Formula; Theory; Remark; Average nearest-neighbor bond length [Å]
a-Si0.76H0.24 (2.319 g/cc); ML-r²SCAN+rVV10; a learned potential made the glass; 2.318
amorphous Pb70Al30 oxide; ML-r²SCAN+rVV10; a learned potential made the glass; 2.196
a-B0.5Y0.5OxNy (N/(N+O) = 0.32); ML-r²SCAN+rVV10; a learned potential made the glass; 2.054
a-Al2O3-Nb2O5-MgO (34 mol% Nb2O5 and 11.3 mol% MgO, balance Al2O3); ML-r²SCAN+rVV10; a learned potential made the glass; 1.891
a-As59Se34Si7; ML-r²SCAN+rVV10; a learned potential made the glass; 2.429
a-Se16Si9Te75; ML-r²SCAN+rVV10; a learned potential made the glass; 2.677
a-Hf0.93Al0.07OxNy (N/(N+O) = 0.15); ML-r²SCAN+rVV10; a learned potential made the glass; 2.102
a-Al0.52Si0.48OxNy (N/(N+O) = 0.45); ML-r²SCAN+rVV10; a learned potential made the glass; 1.775
amorphous Si57Al29Ca14 oxynitride with 31% N; ML-r²SCAN+rVV10; a learned potential made the glass; 1.872
amorphous Si90B10 oxynitride with 50% N; ML-r²SCAN+rVV10; a learned potential made the glass; 1.667
a-C0.71H0.11Si0.1N0.08 (2.224 g/cc); ML-r²SCAN+rVV10; a learned potential made the glass; 1.544
Ni14Ti47Zr39 metallic glass; ML-r²SCAN; a learned potential made the glass; 2.978
amorphous Sb12Y88; ML-r²SCAN+rVV10; a learned potential made the glass; 3.369
a-C47Si31B22; ML-r²SCAN; a learned potential made the glass; 1.970
amorphous SiO2/Ta2O5-doped HfO2 (14.1 mol% SiO2 and 8.1 mol% Ta2O5); ML-r²SCAN+rVV10; a learned potential made the glass; 2.043
a-ZrO2-Ta2O5-HfO2 (25.8 mol% Ta2O5 and 13.8 mol% HfO2, balance ZrO2); ML-r²SCAN+rVV10; a learned potential made the glass; 2.070
a-Ge27Se49Te24; ML-r²SCAN+rVV10; a learned potential made the glass; 2.466
a-Ti0.51Sn0.49O2; ML-r²SCAN+rVV10; a learned potential made the glass; 2.013
a-In29Se29Te42; ML-r²SCAN+rVV10; a learned potential made the glass; 2.755
a-C47Ga53 (2.469 g/cc); ML-r²SCAN+rVV10; a learned potential made the glass; 2.011
a-B0.67H0.33 (1.476 g/cc); ML-r²SCAN+rVV10; a learned potential made the glass; 1.786
amorphous C73Ga22Si5 oxide; ML-r²SCAN+rVV10; a learned potential made the glass; 1.590
a-In2O3-SiO2-Ga2O3 (30.1 mol% In2O3 and 20.3 mol% Ga2O3, balance SiO2); ML-r²SCAN+rVV10; a learned potential made the glass; 1.940
amorphous Y44Al39Zr17 oxide; ML-r²SCAN+rVV10; a learned potential made the glass; 2.119
a-Ge6Sb47Se39Te8; ML-r²SCAN+rVV10; a learned potential made the glass; 2.716
a-B0.51Si0.27Al0.22OxNy (N/(N+O) = 0.28); ML-r²SCAN+rVV10; a learned potential made the glass; 1.585
B14Fe16Ni70 metallic glass; ML-r²SCAN; a learned potential made the glass; 2.428
a-Al0.6Si0.28B0.12OxNy (N/(N+O) = 0.05); ML-r²SCAN+rVV10; a learned potential made the glass; 1.723
amorphous La2O3/Ta2O5-doped TiO2 (9.3 mol% La2O3 and 7 mol% Ta2O5); ML-r²SCAN+rVV10; a learned potential made the glass; 2.072
amorphous Fe80B17Sn3; ML-r²SCAN; a learned potential made the glass; 2.505
B7Co70Ta23 metallic glass; ML-r²SCAN; a learned potential made the glass; 2.572
a-Sb14Si28Te58; ML-r²SCAN+rVV10; a learned potential made the glass; 2.613